Rough figures, taken from calculations and perturbed at random

Task: estimate the approximate HSE06 result for substitutional hafnium on the silicon site neighboring a potassium interstitial defect in α-quartz O₂Si (remark: the host may rearrange around Hf_Si–K_i(-1)).
Answer: (+1/-1) CTL above the VBM 6.16 eV

Q: What does approximate HSE06 give for C on O's site next to C on O's site in HfO2 [Pca21] (remark: the host may rearrange around C_O–C_O(+6); C_O–C_O(+6) may not be converged; C_O–C_O(+4) may not be converged; a level of C_O–C_O may be missing)?
A: The (+6/+4) CTL above the VBM is 1.81 eV.

Task: estimate the approximate HSE06 result for substitutional nitrogen on the oxygen site neighboring a vacancy on the oxygen sublattice in theta-Al₂O₃ (remark: a lower state of N_O–v_O(+2) may be missing).
Answer: (+3/+2) CTL above the VBM 0.61 eV

Task: estimate the approximate HSE06 result for substitutional calcium on the yttrium site neighboring a vacancy on the oxygen sublattice in cubic O₃Y₂ [Ia3̄].
Answer: acceptor ionization energy (0/-1) 4.49 eV

Task: estimate the approximate HSE06 result for substitutional copper on the zinc site neighboring substitutional nitrogen on the oxygen site in wurtzite OZn [P6₃mc].
Answer: (+3/+2) CTL above the VBM -0.12 eV

Q: What does approximate HSE06 give for a beryllium divacancy in wurtzite BeO (remark: v_Be–v_Be(-3) may not be converged; v_Be–v_Be can rearrange into a lower defect)?
A: The (-2/-3) CTL above the VBM is 2.37 eV.

Task: estimate the approximate HSE06 result for arsenic on a lattice site neighboring phosphorus on a lattice site in Si-I.
Answer: (+2/+1) CTL above the VBM 0.04 eV

Task: estimate the approximate HSE06 result for B on C's site next to S on C's site in C [Fd-3m].
Answer: (+1/0) CTL above the VBM 3.8 eV

Q: What does approximate HSE06 give for La on Zr's site next to Ti on Hf's site in HfZrO4 [Pc] (an ordered alloy)?
A: The (-2/-3) CTL above the VBM is 5.13 eV.

Q: What does approximate HSE06 give for B on Si's site next to interstitial H in zinc-blende SiGe [F-43m] (an ordered alloy) (remark: B_Si–H_i(0) can rearrange into a lower defect; B_Si–H_i(-2) can rearrange into a lower defect; at or just beyond a band edge in HSE06)?
A: The (0/-2) CTL above the VBM is 0.99 eV.

Task: estimate the approximate HSE06 result for Mo on W's site next to interstitial H in 2H-WS2 [P63/mmc].
Answer: acceptor ionization energy (0/-1) 1.44 eV

Task: estimate the approximate HSE06 result for substitutional calcium on the zirconium site neighboring substitutional lanthanum on the zirconium site in baddeleyite (O₂Zr) (remark: the host may rearrange around Ca_Zr–La_Zr(-1)).
Answer: (-1/-3) CTL above the VBM 1.68 eV